Properties predicted by machine learning for real and hypothetical materials (not calculations)

- I4̄2d CuAlS₂(101) contacted by P3̄m1 ZrTe₂(0001): ML-r2SCAN+rVV10 with HSE06 band edges (remark: this method failed a lab check) φ_Bn 2.06 eV
- Fm3̄m Ar(100) contacted by P4/mmm TaRu(110): ML-r2SCAN+rVV10 with HSE06 band edges (remark: this method failed a lab check) φ_Bn 3.52 eV
- I4̄2d CdSnP₂(100) contacted by Fm3̄m Pt(110): ML-r2SCAN+rVV10 with HSE06 band edges (remark: this method failed a lab check) φ_Bn 0.51 eV
- Ibam SiS₂(010) contacted by Fm3̄m TiN(100): ML-r2SCAN+rVV10 with HSE06 band edges (remark: this method failed a lab check) φ_Bn 0.33 eV
- P4̄m2 InGaSb₂(001) [zincblende (100)] contacted by Fm3̄m HoAs(100): ML-r2SCAN+rVV10 with HSE06 band edges (remark: this method failed a lab check; 4f levels left out) φ_Bn 0.38 eV
- Pm3̄m CsPbBr₃(100) contacted by Fm3̄m ErSb(100): ML-r2SCAN+rVV10 with HSE06 band edges (remark: this method failed a lab check; 4f levels left out) φ_Bn 0.00 eV
- P6₃/mmc GaS(0001) contacted by Pmmn Cu₃Sn(021): ML-r2SCAN+rVV10 with HSE06 band edges (remark: this method failed a lab check) φ_Bn 0.50 eV
- P6₃/mmc InGaO₃(0001) contacted by Fm3̄m Co(111): ML-r2SCAN+rVV10 with HSE06 band edges (remark: this method failed a lab check) φ_Bn 0.17 eV
- I4̄2d ZnGeAs₂(110) contacted by Pm3̄m LaPd₃(100): ML-r2SCAN+rVV10 with HSE06 band edges (remark: this method failed a lab check) φ_Bn 0.68 eV
- Fm-3m Rh(100) on I4/mmm Bi2O2Se(101): ML-r2SCAN+rVV10 with HSE06 band edges (remark: this method failed a lab check) φ_Bn -0.35 eV
- Pm-3m YMg(100) on P-3m1 SrMg2Sb2(10-11), fit 4: ML-r2SCAN+rVV10 with HSE06 band edges (remark: this method failed a lab check) φ_Bn 0.12 eV
- Fm3̄m CaF₂(110) contacted by Fd3̄m LiGa(111): ML-r2SCAN+rVV10 with HSE06 band edges (remark: this method failed a lab check) φ_Bn 2.43 eV
- P3̄1m BaSb₂O₆(112̄0) contacted by I4/m Ti₅Te₄(110): ML-r2SCAN+rVV10 with HSE06 band edges (remark: this method failed a lab check) φ_Bn 0.68 eV
- P2₁/c As₂Se₃(010) contacted by P6̄2m Pd₂Si(112̄1): ML-r2SCAN+rVV10 with HSE06 band edges (remark: this method failed a lab check) φ_Bn 1.08 eV
- P63/mmc Tm(0001) on Pna21 ZnGeN2(120): ML-r2SCAN+rVV10 with HSE06 band edges (remark: this method failed a lab check; 4f levels left out) φ_Bn 0.90 eV
- P6/mmm YCu5(10-10) on 4H SiC(10-10): ML-r2SCAN+rVV10 with HSE06 band edges (remark: this method failed a lab check) φ_Bn 1.73 eV